Machine-learning estimates, not calculations

compound, method, work of interfacial separation [J/m^2]
cubic Rh (110)/orthorhombic Ru5Si3 (110) interface, ML-r2SCAN+rVV10, 4.93
Fm-3m SrCl2(111) on R-3c CaCO3(0001), ML-r2SCAN+rVV10, 0.78